Estimated by a model fitted to DFT

estimated r2SCAN+rVV10 predicts that a Ta2Ni(211)/bismuth oxyfluoride (001) junction (remark: this method failed a lab check: work of separation) has an interfacial work of separation of 1.6 J/m2.

estimated r2SCAN+rVV10 gives a bismuth telluride (0001)/KErS2(10-14) junction an interfacial work of separation of 0.3 J/m2.

estimated r2SCAN+rVV10 predicts that a TmAu(100)/LiC(011) junction (remark: this method failed a lab check: work of separation) has an interfacial work of separation of 1.3 J/m2.

estimated r2SCAN+rVV10 gives an aluminum(111)/indium(001) junction an interfacial work of separation of 1.2 J/m2.

estimated r2SCAN+rVV10 predicts that an aluminum phosphide (111)A/thulium oxysulfide (0001) junction has an interfacial work of separation of 2 J/m2.

estimated r2SCAN+rVV10 predicts that a gallium phosphide (110)/Ba2ZnN2(001) junction has an interfacial work of separation of 0.9 J/m2.

estimated r2SCAN+rVV10 predicts that a dititanium oxide (0001)/bcc tungsten(111) junction has an interfacial work of separation of 5.6 J/m2.

estimated r2SCAN+rVV10 predicts that a magnesium aluminate (100)/barium magnesium tungstate (100) junction has an interfacial work of separation of 2.1 J/m2.

estimated r2SCAN+rVV10 gives a c-BN(110)/copper zinc germanium sulfide (110) junction an interfacial work of separation of 0.7 J/m2.

estimated r2SCAN+rVV10 predicts that a potassium antimonide (10-11)/calcium magnesium nitride (0001) junction has an interfacial work of separation of 0.4 J/m2.

estimated r2SCAN+rVV10 gives an AuSn(10-10)/rhenium(10-10) junction an interfacial work of separation of 2.7 J/m2.

estimated r2SCAN+rVV10 predicts that a scandium antimonide (100)/dihafnium silicide (001) junction has an interfacial work of separation of 2.8 J/m2.

estimated r2SCAN+rVV10 predicts that a Cu3Au(110)/hafnium diboride (0001) junction has an interfacial work of separation of 4.2 J/m2.

estimated r2SCAN+rVV10 predicts that a Ti3O(0001)/bismuth(01-15) junction has an interfacial work of separation of 2.2 J/m2.

estimated r2SCAN+rVV10 predicts that a palladium(110)/lithium orthoniobate (110) junction (remark: this method failed a lab check: work of separation) has an interfacial work of separation of 0.9 J/m2.

estimated r2SCAN+rVV10 predicts that a Cr3C(010)/VIr3(111) junction has an interfacial work of separation of 6.1 J/m2.